These calculated values have been blurred a little, so none is exact

When a nearest-neighbor pair of a Si atom occupying an Al site and C substituting for O in α-Al2O3 is calculated with approximate HSE06 (remark: the host may rearrange around C_O–Si_Al(+7); C_O–Si_Al(+7) may not be converged; C_O(+6) may not be converged), the complex binding energy with E_F at the valence band's top is -2.23 eV. We ran approximate HSE06 on the Te_Sb-V_Ga complex in zinc-blende GaSb (F-43m) and found that its binding energy associated with Te_Sb(+1) + v_Ga(-3) → Te_Sb–v_Ga(-2) is 1.41 eV. When F occupying one O site directly beside the Y-on-Ge substitution in α-quartz GeO2 is calculated with approximate HSE06 (remark: Y_Ge can rearrange into a lower defect), the binding energy (positive if they attract) (Fermi level at mid-gap) is 1.75 eV. We ran approximate HSE06 on O substituting for N immediately neighbouring the B-on-Ga substitution in wurtzite GaN and found that its binding energy for all-neutral constituents is 0.7 eV. We ran approximate HSE06 on Sc on Hf's site next to Y on Hf's site in polar orthorhombic HfO2 and found that its binding energy when E_F lies at the conduction band's bottom is -0.24 eV. We ran approximate HSE06 on a single N atom replacing O and one N atom in place of a host O atom on neighbouring sites in HfZrO4 (Pc) (an ordered alloy) and found that its binding energy with pair and constituents neutral is 1.13 eV. We ran approximate HSE06 on Ga on Si's site next to vanadium (V, which isn't a vacancy) on Si's site in 4H-SiC (P63mc) and found that its pair binding energy for n-type limit, E_F = E_c (energy cost of separating the pair) is -0.32 eV. When the first-neighbour pair formed by S occupying one O site and interstitial H in monoclinic Ga2O3 is calculated with approximate HSE06, the pair binding energy (S_O(0) + H_i(+1) → S_O–H_i(+1)) is -0.08 eV.